Rough figures, taken from calculations and perturbed at random.

For Y on Hf's site next to interstitial H in HfSiO4 (I41/amd), the binding energy (positive if they attract) (between neutral defects) expected from approximate HSE06 hybrid DFT is 6.42 eV.
The binding energy (positive if they attract) (N_O(-1) + Zr_La(+1) → N_O–Zr_La(0)) for N on O's site next to Zr on La's site in hexagonal La2O3 (P-3m1), according to approximate HSE06 hybrid DFT, is 0.44 eV.
Modelling an interstitial sodium impurity at the film-substrate interface of Si0.5Ge0.5 on Ge(001) (1.55·10¹⁴ at./cm²) (remark: the alloy is an ordered stand-in) with approximate HSE06 hybrid DFT, one finds that the energy relative to the main interface site (as an interstitial, in the interior of Ge) is 0.1 eV.
For S on As's site next to a vacancy of As in zinc-blende GaAs (F-43m) (remark: the host may rearrange around S_As–v_As(0); S_As–v_As(-1) can rearrange into a lower defect; the host may rearrange around S_As–v_As(-1); S_As–v_As can rearrange into a lower defect), we find the approximate HSE06 hybrid DFT transition level above valence band (0/-1) to be 1.18 eV.
Estimated transition level below conduction band (+1/-1) for N on O's site next to a vacancy of Mg in MgO (Fm-3m) (remark: N_O–v_Mg can rearrange into a lower defect) (approximate HSE06 hybrid DFT): about 4.37 eV.
If approximate HSE06 hybrid DFT is used for interstitial F next to interstitial F in wurtzite GaN (P63mc) (remark: the host may rearrange around F_i–F_i(0); F_i can rearrange into a lower defect), the resulting binding energy (positive if they attract) (between neutral defects) is 2.22 eV.
Entry for 1L-PtS2/1L-MoS2: approximate r²SCAN+rVV10 with HSE06 band edges electron barrier from the lower sheet into the upper = 0.19 eV.
Within approximate HSE06 hybrid DFT, the segregation energy (from the interior of GaAs) for In in place of Al or Ga at the interface of AlAs on GaAs(001) (1.56×10¹⁴ per cm²) comes to -0.09 eV.
With exchange and correlation described by approximate HSE06 + SOC, the electron barrier from the first layer into the second for a Hg0.5Zn0.5Se0.5Te0.5/GaSb heterostructure grown on GaSb(110) (remark: this method failed a lab check: barrier for electrons) is 0.46 eV.
Approximate PBE0 | an oxygen vacancy next to fluorine on the oxygen site (VO–FO) in α-quartz SiO2 | transition level above valence band (0/-1) | about 5.9 eV
This section concerns Tl in the Cu matrix (T = 650 K), whose free energy of segregation to grain boundaries in approximate r2SCAN meta-GGA is about -0.8 eV.
We report the approximate r2SCAN meta-GGA activation energy of diffusion for Cr migration by the vacancy mechanism in Ni (Fm-3m, fcc, on Ni's site, paired with a vacancy of Ni) as 3.2 eV.
The table lists the approximate r²SCAN (VASP, relaxed, spin orbit: False) segregation energy from the bulk for the Sn-doped a-Ti0.62Si0.38/Si contact (sample 1, dopant on Si site 15 in the film, coordination 7 Ti + 1 Si) as 0.9 eV.
Question: For a Σ5(210) grain boundary in Mo with O for its tight atom, what is the segregation energy per defect in approximate r²SCAN (Ansatz, on a learned potential's structure, grain ang: 15, mesh ang: 45, relaxed ang: 10)? Answer: about -3.04 eV.
